## hexagonal Sc6Tl2S9 (space group P-62m)
ML-r2SCAN+rVV10 results
incompressibility: 50 GPa

## monoclinic Cr2AlNaO8(001) surface (space group C2/m), from the bulk band edges
ML-r2SCAN results
VBM depth below vacuum: 6.4 eV

## YPO4(110) on top of Si3Ge(210) [diamond structure (310)]
ML-r2SCAN+rVV10 with HSE06 band edges results
valence band step from the substrate to the film: -4.9 eV

## monoclinic C16H16S2 (space group P21/c), antisite S on the C sublattice (SC), growth conditions giving the lowest defect formation energy
ML-r2SCAN with HSE06 band edges results
remark: further charges may be stable
defect formation energy at mid-gap: 0.7 eV